1. Rb$_2$Mn$_3$S$_4$ in Ibam, No. 72: ML-r2SCAN+rVV10 and r2SCAN electron polaron mass 3.57 m_e
2. Sr$_{12}$Ga$_7$BiTe$_4$O$_{24}$ in P4$_2$nm, No. 102: ML-r2SCAN meta-GGA electron polaron mass 0.90 m_e
3. ScInHfS$_5$ in P6$_3$mc, No. 186: ML-r2SCAN+rVV10 and r2SCAN electron polaron mass 0.96 m_e
4. La3ONS2 in C2/m: ML-r2SCAN meta-GGA electron polaron mass 1.84 m_e
5. Ba$_3$CdV$_2$O$_9$ in P4/nbm, No. 125: ML-r2SCAN meta-GGA electron polaron mass 9.8 m_e
6. SrCr$_2$TeO$_6$ in C2/c, No. 15: ML-r2SCAN meta-GGA electron polaron mass 8.3 m_e
7. Cs$_3$ReO$_5$ in Cmcm, No. 63: ML-r2SCAN meta-GGA electron polaron mass 7.3 m_e
8. Sr$_2$As$_2$O$_7$ in P-1, No. 2: ML-r2SCAN meta-GGA electron polaron mass 0.93 m_e